Machine-learning estimates, not calculations

Task: estimate the surrogate r2SCAN+rVV10 result for Pn-3m SiC2N4(110) covered by Fm-3m Ir(111) (remark: this method failed a lab check: work of separation).
Answer: work of separation 0.64 J/m²

Task: estimate the surrogate r2SCAN+rVV10 result for Fm-3m LaS(100) covered by Pm-3m FeRh(110).
Answer: work of separation 1.78 J/m²

Task: estimate the surrogate r2SCAN+rVV10 result for Cmce CoGe2(110) on P-4m2 AlInAs2(001) [zincblende (100)] (remark: this method failed a lab check: work of separation).
Answer: work of separation 1.56 J/m²

Q: What does surrogate r2SCAN+rVV10 give for Fm-3m ThSe(100) covered by Fm-3m TiC(100)?
A: The work of separation is 1.67 J/m².

Q: What does surrogate r2SCAN+rVV10 give for Fd-3m SrPd2(100) on P63/mmc AlTi4N3(0001)?
A: The work of separation is 3.35 J/m².

Q: What does surrogate r2SCAN+rVV10 give for R-3m LiPb(01-12) covered by Pm-3m VRh3(100)?
A: The work of separation is 2.67 J/m².

Q: What does surrogate r2SCAN+rVV10 give for I4mm BaSrTi2O6(110) [perovskite (100)] covered by P4_12_12 MgAs4(100)?
A: The work of separation is 0.67 J/m².

Task: estimate the surrogate r2SCAN+rVV10 result for P6_3/mmc BN(0001) covered by F-43m GaN(110).
Answer: work of separation 0.34 J/m²

Q: What does surrogate r2SCAN+rVV10 give for P63/mmc Os(0001) on Aea2 Si2CN4(100) (remark: this method failed a lab check: work of separation)?
A: The work of separation is 2.21 J/m².

Task: estimate the surrogate r2SCAN+rVV10 result for I-42d SiO2(001) covered by I4/mcm Co2B(110) (remark: this method failed a lab check: work of separation).
Answer: work of separation 2.05 J/m²

Q: What does surrogate r2SCAN+rVV10 give for Pbcn Rh2O3(100) on I-42d CdSnP2(100)?
A: The work of separation is 1.39 J/m².

Task: estimate the surrogate r2SCAN+rVV10 result for I4/mcm W5Si3(101) covered by Imm2 Cu2SnTe3(121).
Answer: work of separation 2.43 J/m²

Task: estimate the surrogate r2SCAN+rVV10 result for P4/mmm NbIr(101) covered by P6_3/mmc Er(0001).
Answer: work of separation 3.67 J/m²

Task: estimate the surrogate r2SCAN+rVV10 result for Fm-3m ZrC(100) covered by P4_2/n Zr3Si(100).
Answer: work of separation 2.71 J/m²

Task: estimate the surrogate r2SCAN+rVV10 result for Cmcm InVO4(010) covered by Pnma PtSi(011) (remark: this method failed a lab check: work of separation).
Answer: work of separation 1.74 J/m²

Q: What does surrogate r2SCAN+rVV10 give for P6/mmm FeSn(10-10) on P63/mmc Ti(0001)?
A: The work of separation is 3.61 J/m².